| Formula | Functional | Remark | n-SBH [eV] |
|---|---|---|---|
| cubic AuZn (100) on a cubic Bi₂Sn₂O₇ (110) substrate | ML-r2SCAN+rVV10 with HSE06 band edges | this method failed a lab check | 0.58 |
| Fm-3m Pd(110) on I-42m Cu2CdSiTe4(001) | ML-r2SCAN+rVV10 with HSE06 band edges | this method failed a lab check | 0.70 |
| cubic RuAl (100) on an orthorhombic Bi₂TeO₆ (110) substrate | ML-r2SCAN+rVV10 with HSE06 band edges | this method failed a lab check | 0.16 |
| hexagonal Ru (0001) on an orthorhombic perovskite NaMgF₃ (001) substrate | ML-r2SCAN+rVV10 with HSE06 band edges | this method failed a lab check | 3.40 |
| Pnma Co2Si(100) on R-3c NdAlO3(11-20) | ML-r2SCAN+rVV10 with HSE06 band edges | this method failed a lab check; 4f levels left out | 1.98 |
| cubic CoGa (110) on a trigonal BaMg₂Bi₂ (0001) substrate | ML-r2SCAN+rVV10 with HSE06 band edges | this method failed a lab check | 0.35 |
| cubic ZrN (100) on a cubic LaN (100) substrate, coincidence cell 2 | ML-r2SCAN+rVV10 with HSE06 band edges | this method failed a lab check | -0.61 |
| tetragonal TiAlN₂ (001) [rock salt (100)] on an orthorhombic Sb₂Se₃ (100) substrate | ML-r2SCAN+rVV10 with HSE06 band edges | this method failed a lab check | 0.16 |